Calculated results with some random noise added

monoclinic HfO2, defect pair of barium replacing hafnium and fluorine replacing oxygen | approximate HSE06 | E_b for Ba_Hf^{2-} + F_O^{+} -> (Ba_Hf-F_O)^{-} (positive = bound): 1.1 eV
α-Al2O3 (R-3c), defect pair of carbon replacing oxygen and yttrium replacing aluminum | approximate HSE06 (remark: C_O–Y_Al(+4) may not be converged; the host may rearrange around C_O–Y_Al(+4); C_O(+4) may not be converged) | E_b for C_O^{4+} + Y_Al^{0} -> (C_O-Y_Al)^{4+} (positive = bound): 1.08 eV